{"compound": "silver (001)/Li-terminated γ-LiAlO2-structured lithium aluminate (101) interface", "method": "ML-r2SCAN+rVV10 with HSE06 band edges", "electron barrier [eV]": 2.90}
{"compound": "Cd3 Hg3 In1", "space_group": "I4mm", "method": "ML-r²SCAN", "plasma frequency [eV]": 7.37}
{"compound": "Bi1 Sc3 Se6", "space_group": "P2_1/m", "system": "Sc vacancy (V_Sc), in the growth environment that most promotes this defect", "method": "ML-r2SCAN with HSE06 band edges", "remark": "further charges may be stable", "formation energy with Fermi level in mid gap [eV]": 0.34}
{"compound": "amorphous Si46C18H36 (ρ = 2.109 g/cm³)", "method": "ML-r²SCAN", "remark": "a learned potential made the glass", "static dielectric constant": 10.4}
{"compound": "Hf4 N3 Tl1", "space_group": "Pm-3m", "method": "ML-PBEsol + SOC", "phonon-limited resistivity at 300 K [μΩ cm]": 31.1}
{"compound": "amorphous 83.7TiO2-9.9La2O3-6.4B2O3 (mol%)", "method": "ML-r2SCAN+rVV10", "remark": "a learned potential made the glass", "density [g/cm³]": 4.33}
{"compound": "F6 In2 Li1 V1(111)", "space_group": "Fm-3m", "method": "ML-r²SCAN", "ionization energy [eV]": 4.09}
{"compound": "cubic lithium antimonide (111) contacted by monoclinic Ta6S (10-1)", "method": "ML-r2SCAN+rVV10 with HSE06 band edges", "remark": "this method failed a lab check", "electron barrier [eV]": 0.46}
{"compound": "Br4PdCu3", "space_group": "Im-3m", "method": "ML-r²SCAN", "predicted band gap [eV]": 0.00}
{"compound": "Cl5 La2", "space_group": "P2_1/m", "system": "at T = 300 K", "method": "ML-r2SCAN+rVV10", "isotopically pure lattice thermal conductivity [W/(m K)]": 2.45}
{"compound": "H1 O3 Rb1 Si1", "space_group": "P-1", "method": "ML-r²SCAN", "mean electron mass [m_e]": 0.48}
{"compound": "Ca1 O6 Pb1 Te2", "space_group": "Pmc2_1", "method": "ML-r²SCAN", "predicted band gap [eV]": 3.12}